Surrogate-model predictions for real and hypothetical materials (not simulated directly)

Calculations on CaMgZnWN4 (C2/m) with ML-HSE06 with spin–orbit coupling yield an electron effective mass m* of 1.2 mₑ. With ML-r2SCAN, we obtain for Ba2O2H2AgCs (P3m1, no. 156) an electron effective mass m* of 0.9 mₑ. With ML-r2SCAN, we obtain for KCs5F6 (C2/m, no. 12) an electron effective mass m* of 0.5 mₑ. Calculations on Pa3FeN6 (P21/m, no. 11) with ML-r2SCAN yield an electron effective mass m* of 3 mₑ. With ML-r2SCAN, we obtain for SnCaLi2S4 (I-42m, no. 121) an electron effective mass m* of 0.7 mₑ. With ML-r²SCAN+rVV10, we obtain for Cs4ZrTcCl12 (P1) an electron effective mass m* of 14 mₑ. Calculations on Na2CeCdO4 (P2/m) with ML-r2SCAN yield an electron effective mass m* of 27 mₑ. Calculations on H9Se2SN6 (R-3) with ML-r²SCAN+rVV10 yield an electron effective mass m* of 2.1 mₑ. With ML-r2SCAN, we obtain for Nb2LaRb3O8 (P-3m1, no. 164) an electron effective mass m* of 0.8 mₑ. Calculations on InSc3Na4S8 (R-3m, no. 166) with ML-r2SCAN yield an electron effective mass m* of 0.6 mₑ. With ML-r²SCAN+rVV10, we obtain for Zn4CaSe5 (P213, no. 198) an electron effective mass m* of 0.18 mₑ. Calculations on Mn2MgS4 (P2/m, no. 10) with ML-r2SCAN yield an electron effective mass m* of 0.9 mₑ. With ML-r2SCAN, we obtain for LiAgNH (Pnma, no. 62) an electron effective mass m* of 0.4 mₑ. With ML-r2SCAN, we obtain for Mg2Ga2O5 (P-3) an electron effective mass m* of 0.3 mₑ. Calculations on Co3Si4O10Cl2 (P-1, no. 2) with ML-r2SCAN yield an electron effective mass m* of 38 mₑ. Calculations on Li4TaCu3P4 (P-43m) with ML-r²SCAN+rVV10 yield an electron effective mass m* of 0.8 mₑ. With ML-r2SCAN, we obtain for CsNaY2O4 (Cmcm) an electron effective mass m* of 0.7 mₑ. Calculations on GaNa3SiO5 (Pna21, no. 33) with ML-r2SCAN yield an electron effective mass m* of 0.5 mₑ. With ML-r2SCAN, we obtain for Tl2KF3 (Immm, no. 71) an electron effective mass m* of 0.5 mₑ. Calculations on In5Al7Rb3K3Cl32 (P1, no. 1) with ML-r²SCAN+rVV10 yield an electron effective mass m* of 2.4 mₑ. Calculations on Na4Tc2OCl10 (I4/mmm) with ML-r²SCAN+rVV10 yield an electron effective mass m* of 19 mₑ. Calculations on C14H18Br2HgN2 (P-1, no. 2) with ML-r²SCAN+rVV10 yield an electron effective mass m* of 4 mₑ. Calculations on RuSiO4 (Cmcm, no. 63) with ML-r2SCAN yield an electron effective mass m* of 3 mₑ. With ML-HSE06 with spin-orbit coupling where it matters, over all directions, we obtain for SnHfMg2N4 (C2, no. 5) an electron effective mass m* of 0.4 mₑ. With ML-r²SCAN+U+rVV10, we obtain for K3Na3Co5Cu2Br20 (C2/c) an electron effective mass m* of 10 mₑ. With ML-r2SCAN, we obtain for Cd2TaSc3O9 (P21/m, no. 11) an electron effective mass m* of 0.7 mₑ. With ML-r²SCAN+U, we obtain for Cu2Y2O5 (P42/m, no. 84) an electron effective mass m* of 5 mₑ. Calculations on C25H27N3O4 (P1, no. 1) with ML-r²SCAN+rVV10 yield an electron effective mass m* of 9 mₑ. With ML-r2SCAN, we obtain for Ti12Na7O28 (Pm, no. 6) an electron effective mass m* of 11 mₑ. Calculations on V5CrMg24O30 (P1, no. 1) with ML-r²SCAN+U yield an electron effective mass m* of 19 mₑ. With ML-r²SCAN+rVV10, we obtain for C19H38S7 (P1, no. 1) an electron effective mass m* of 5 mₑ. With ML-r²SCAN+rVV10, we obtain for Pb2CuCd3Se3F6 (R3, no. 146) an electron effective mass m* of 7 mₑ.